# Properties predicted by machine learning for materials that may not exist (not first-principles results)

We ran ML-r2SCAN on Na2Nb6CoRu (space group Pm-3, No. 200) and found that its interband ε_2 at 1 eV is 50.9. When ScV2B6 (space group P6/mmm, No. 191) is calculated with ML-r2SCAN, the interband ε_2 at 1 eV is 33.1. When V4AgGaC2 (space group P-6m2, No. 187) is calculated with ML-r2SCAN, the interband ε_2 at 1 eV is 41.1. When Nd3V4Cu9Si18W2 (space group R3m, No. 160) is calculated with ML-r2SCAN, the interband ε_2 at 1 eV is 29.6. When CaYScInSn4 (space group P-4m2, No. 115) is calculated with ML-r2SCAN, the interband ε_2 at 1 eV is 36.3. When Mg2Pd4Cu2B (space group I4/mmm) is calculated with ML-r2SCAN, the interband ε_2 at 1 eV is 29.2. We ran ML-r2SCAN on Ag4SbSn (space group P4/mmm, No. 123) and found that its interband ε_2 at 1 eV is 32.0. When Ag2CuAu3In3 (space group P-62m, No. 189) is calculated with ML-r2SCAN, the interband ε_2 at 1 eV is 56. When Mn3RuSi (space group P212121, No. 19) is calculated with ML-r2SCAN, the interband ε_2 at 1 eV is 38.6. When Li3NiCu2In3 (space group P-62m, No. 189) is calculated with ML-r2SCAN, the interband ε_2 at 1 eV is 30.7. When CaAu3InAl (space group C2/c) is calculated with ML-r2SCAN, the interband ε_2 at 1 eV is 51.0. We ran ML-r2SCAN on Si3Lu2Al (space group P4/mmm, No. 123) and found that its interband ε_2 at 1 eV is 35.9. We ran ML-r2SCAN on Pd5Sc5Ga2 (space group C2/m, No. 12) and found that its interband ε_2 at 1 eV is 38.0. We ran ML-r2SCAN on Hf3TaCdCo3 (space group P-6m2, No. 187) and found that its interband ε_2 at 1 eV is 37.1. We ran ML-r2SCAN on Ca2Co2Mg (space group Immm, No. 71) and found that its interband ε_2 at 1 eV is 24.1. We ran ML-r2SCAN on La5Zn12P2Rh3 (space group Im-3m, No. 229) and found that its interband ε_2 at 1 eV is 33.2. When NaZrSi7Ni8Pt7 (space group C2, No. 5) is calculated with ML-r2SCAN, the interband ε_2 at 1 eV is 34.5. When Mg2FeIrP2 (space group Cm, No. 8) is calculated with ML-r2SCAN, the interband ε_2 at 1 eV is 19.3. When YPd4Ga8 (space group P3, No. 143) is calculated with ML-r2SCAN, the interband ε_2 at 1 eV is 39.1. When Ti3NiRh2AuAl2 (space group P-3, No. 147) is calculated with ML-r2SCAN, the interband ε_2 at 1 eV is 41.0. When ZrNb2Pt (space group Ama2, No. 40) is calculated with ML-r2SCAN, the interband ε_2 at 1 eV is 59. We ran ML-r2SCAN on Nb5Co4P4 (space group I4/m) and found that its interband ε_2 at 1 eV is 42.8. When Pr5Ta8B20Ir12 (space group C2/m, No. 12) is calculated with ML-r2SCAN, the interband ε_2 at 1 eV is 26.1. When ScNiAu3 (space group Cm) is calculated with ML-r2SCAN, the interband ε_2 at 1 eV is 29.7.